None of the values below was calculated or measured; each is a machine-learned estimate of what the named method would yield. Some random noise has been added.

With exchange and correlation described by ML-estimated r²SCAN+rVV10, the film-substrate work of separation (including relaxation, with the impurity remaining on the surface where it is more stable) for Ru(0001)/B-ended aluminium diboride-structured ZrB₂(0001) with 1.2e15 Mn atoms per square centimetre between film and substrate (remark: this method has passed no lab check, and failed one on pairs that react) is 5.5 J m⁻².
ML-estimated HSE06 hybrid DFT | the molybdenum-nickel pair (Mo_Si–Ni_i) in Si | binding energy (positive if they attract) (between neutral defects) | 1.3 eV
In this work, the pairing energy for neutral pair from neutral constituents (energy cost of separating the pair) for the complex formed by Si-site Nb and C in an interstitial position in zinc-blende SiGe (ordered alloy phase) at the ML-estimated HSE06 hybrid DFT level is 2.7 eV.
ML-estimated r2SCAN meta-GGA puts the interface segregation energy (referenced to the dopant inside the semiconductor, negative if the best interface site attracts it) for a single Se atom replacing Si at the boundary between Si(111) and a film of Au (remark: an idealized interface) at -1.6 eV.
For the O_i defect attached to a vacancy whose nearest neighbours include one P in diamond cubic Si (Fd-3m) (remark: all defects neutral), the interstitial-to-cluster binding energy expected from ML-estimated HSE06 hybrid DFT is 2.63 eV.
The ML-estimated HSE06 hybrid DFT functional places the total neutral-cluster binding energy for a single N2Be2V defect in diamond-cubic Ge (Fd-3m) at 4.6 eV.
The film-substrate work of separation (including relaxation, with the impurity remaining on the surface where it is more stable) for the Bi(0001)/wurtzite-structured ZnO(101̄0) boundary decorated with 1.4e15 atoms/cm² of N (remark: this method failed a lab check: a work of adhesion's change between two substrates), according to ML-estimated r²SCAN+rVV10, is 0.3 J m⁻².
We consider Si incorporated on the Y sublattice neighboring a missing O atom in C-type yttrium oxide, for which the ML-estimated HSE06 hybrid DFT association energy (neutral pair from neutral constituents, isolated defects minus complex) is 0.2 eV.
Result for an As–O defect pair (As_Ge–Oᵢ) in rutile GeO₂ (P4₂/mnm), ML-estimated HSE06 hybrid DFT level, pair binding energy for neutral pair from neutral constituents (energy released on pairing): 2.02 eV.
The capture energy (drop in energy on adding one neutral interstitial to the neutral cluster) obtained with ML-estimated HSE06 hybrid DFT for an interstitial Ru atom trapped by a single Se2V defect in diamond cubic Si is 2.2 eV.
With the ML-estimated HSE06 hybrid DFT functional, the E_bind (neutral pair from neutral constituents, positive means attraction) for tungsten incorporated on the germanium sublattice adjacent to selenium incorporated on the germanium sublattice in zinc-blende Si₀.₅Ge₀.₅ (ordered alloy) works out to about 1.6 eV.
The short answer is that the ML-estimated HSE06 hybrid DFT incremental interstitial binding energy for silicon-I containing Ru at an interstitial site attached to the vacancy-centred C2V cluster (remark: all defects neutral) is 3.40 eV.
